# Machine-learning estimates for possibly hypothetical materials

ML-r²SCAN run on ScCRu2 (F-43m, cubic) finished: maximum on-site magnetic moment = 0.245 μB
ML-r2SCAN shifted to the HSE06 gap+SOC run on Bi2W3O12 (C2/c, monoclinic) finished: α at 589 nm (direct transitions only) = 0.0 per μm
ML-r²SCAN run on Sn11Zn (Cmmm) finished: volume per atom = 31.8 Å³ per atom
ML-r2SCAN+U run on Y2NiHfO6 (P21/c, monoclinic) finished: elastic modulus c44 = 88.7 GPa
ML-r2SCAN+rVV10 run on ordered Sc2Se0.5S2.5 (C2/m, monoclinic), (13-2)-oriented surface finished: filled surface-state level above E_v = 0.178 eV
ML-r²SCAN run on ScMg2Co (P4mm) finished: ΔE_f with SOC = -0.10 eV per atom
ML-r²SCAN run on Ti8Tc3Ni5 (Pm-3m, cubic) finished: reflectance at a wavelength of 633 nm = 51.6 %
ML-r²SCAN run on Pu3Cl3F5 (P-62m, hexagonal) finished: E_coh = 5.18 eV per atom
ML-r²SCAN run on amorphous Fe55Zn20Co9B16 (remark: a learned potential made the glass) finished: mean bond length ⟨d⟩ = 2.512 Å
ML-r²SCAN run on SrCa2Ti3S9O36 (R3m) finished: theoretical minimum κ_L = 1.14 W/m·K
ML-r²SCAN run on La3MnSi (Cm, monoclinic) finished: visible light transmission (VLT) through a 10 nm film = 22.2 %
ML-r²SCAN run on Al24CoPt3Au8 (P1, triclinic) finished: ρ_0λ product = 15.6 ×10⁻¹⁶ Ω m²